Machine-learning estimates, not calculations

With estimated HSE06, we obtain for a nearest-neighbor pair of a Cu_i interstitial and a Sr_Ga substitution in zinc-blende GaSb in F-43m a neutral-state association energy of 1.13 eV.
Calculations on Al on In's site next to Te on O's site in bixbyite In2O3 with ML-estimated HSE06 yield an equilibrium binding energy at the conduction band's bottom of 0.62 eV.
With ML-HSE06, we obtain for P at an Al site paired with an extra, interstitial Li atom in wurtzite AlN in P63mc a binding energy for all-neutral constituents of 2.08 eV.
With surrogate HSE06, we obtain for substitutional C on the Hf site paired with F substituting for O at nearest-neighbour distance in monoclinic HfO2 a binding energy (attraction positive) for C_Hf(-4) + F_O(+1) → C_Hf–F_O(-3) of 1.76 eV.
With estimated HSE06, we obtain for the 1NN complex of substitutional Se on the Si site with the Co interstitial in diamond cubic Si an equilibrium binding energy at the conduction band's bottom of 0.63 eV.
With ML-predicted HSE06, we obtain for Be on Zr's site next to S on O's site in monoclinic ZrO2 a binding energy (positive if they attract) (Be_Zr(0) + S_O(+6) → Be_Zr–S_O(+6)) of 4.61 eV.
Calculations on the first-neighbour pair formed by one C atom in an interstitial position and one Hf atom in place of a host Si atom in beta-Si3N4 in P63/m with ML-HSE06 yield an energy lowering upon pairing, Hf_Si(0) + C_i(-2) → Hf_Si–C_i(-2) of 1.45 eV.
With ML-estimated HSE06, we obtain for a single N vacancy with the Li interstitial as its nearest neighbour in wurtzite GaN a binding energy evaluated at the conduction band's bottom of 1.29 eV.
Calculations on the first-neighbour pair formed by Hf at a site normally held by Si and S occupying one O site in α-quartz SiO2 with ML-estimated HSE06 yield a pair binding energy at total charge +1 of 0.68 eV.
Calculations on the O vacancy next to interstitial Cr in cuprite Cu2O with estimated HSE06 yield a binding energy (Fermi level at the conduction band's bottom) of 0.54 eV.
With surrogate HSE06, we obtain for the nearest-neighbour pair of a single N vacancy and K at a site normally held by B in BN in F-43m an association energy for K_B(-2) + v_N(+1) → K_B–v_N(-1) of 5.18 eV.
Calculations on the 1NN complex of Te occupying one O site with Sb at a site normally held by Zr in Hf0.5Zr0.5O2 in hafnia's polar orthorhombic form, with Hf and Zr in alternate (001) planes with ML-HSE06 yield a binding energy (positive if they attract) (Sb_Zr(+1) + Te_O(+6) → Sb_Zr–Te_O(+7)) of -0.78 eV.
Calculations on Mg substituting for Al and Cl at an interstitial site on neighbouring sites in rhombohedral perovskite LaAlO3 with ML-predicted HSE06 yield a binding energy (positive if they attract) (Fermi level at the valence band's top) of 0.6 eV.
Calculations on gallium substituting for germanium paired with substitutional indium on the germanium sublattice in rutile GeO2 with surrogate HSE06 yield a binding energy for Ga_Ge(-1) + In_Ge(-1) → Ga_Ge–In_Ge(-2) of -0.43 eV.
Calculations on a complex of a single P vacancy and the P vacancy at nearest-neighbour separation in zinc-blende GaP with ML-estimated HSE06 yield a pair binding energy at total charge +2 of 0.22 eV.
With ML-HSE06, we obtain for a Sc atom occupying a Ga site paired with a Ga vacancy in zinc-blende GaAs a binding energy (positive if they attract) (Sc_Ga(0) + v_Ga(-3) → Sc_Ga–v_Ga(-3)) of 0.14 eV.
Calculations on beryllium substituting for aluminum paired with an extra, interstitial sodium atom in α-Al2O3 with estimated HSE06 yield a binding energy (positive if they attract) (Be_Al(-1) + Na_i(+1) → Be_Al–Na_i(0)) of 1.01 eV.
Calculations on a complex of the Sr_Ga substitutional defect and a single Ag atom replacing Ga at nearest-neighbour separation in InGaZnO4 in P2/m (an ordered alloy) with surrogate HSE06 yield a complex binding energy for total charge -1 of 0.4 eV.
With ML-HSE06, we obtain for Te at a site normally held by Ge and the C_Ge substitutional defect side by side in germanium a binding energy for E_F pinned at the valence band's top of -0.21 eV.
Calculations on the first-neighbour pair formed by interstitial Mn and an extra H atom between lattice sites in CaF2 in Fm-3m with surrogate HSE06 yield an association energy for H_i(+1) + Mn_i(+1) → H_i–Mn_i(+2) of 0.11 eV.
Calculations on the Ta-on-W substitution as a nearest neighbour of the Nb-on-W substitution in bulk 2H-WS2 with ML-predicted HSE06 yield a neutral complex dissociation energy of -0.29 eV.
Calculations on the Cd_Al-N_i complex in zinc-blende AlAs in F-43m with ML-estimated HSE06 yield a binding energy (positive if they attract) (between neutral defects) of 1.07 eV.
With ML-predicted HSE06, we obtain for the Na_Sn-Nb_Sn pair in alpha-SnO in P4/nmm a fixed-charge binding energy for Na_Sn(-1) + Nb_Sn(+1) → Na_Sn–Nb_Sn(0) of 0.31 eV.
Calculations on F on Si's site next to Zn on Si's site in 4H-SiC with ML-estimated HSE06 yield a binding energy for E_F pinned at the valence band's top of 1.49 eV.
With ML-predicted HSE06, we obtain for the B_Si-Y_Si pair in zinc-blende SiGe (an ordered alloy) a fixed-charge binding energy (q = -2) of -0.06 eV.
Calculations on substitutional F on the Te sublattice paired with a vacant Zn site in zinc-blende ZnTe with ML-HSE06 yield a binding energy of the pair in charge state 0 of 1.01 eV.
Calculations on an extra Mn atom between lattice sites in the first coordination shell of the Mo-on-Ga substitution in β-Ga2O3 with ML-predicted HSE06 yield a neutral binding energy of 0.5 eV.
Calculations on As on Te's site next to Ca on Cd's site in zinc-blende CdTe with ML-estimated HSE06 yield a binding energy (attraction positive) for As_Te(-1) + Ca_Cd(0) → As_Te–Ca_Cd(-1) of 0.18 eV.
With ML-estimated HSE06, we obtain for a complex of the Mn_B substitutional defect and S on the As sublattice at nearest-neighbour separation in zinc-blende BAs a binding energy for all-neutral constituents of 0.7 eV.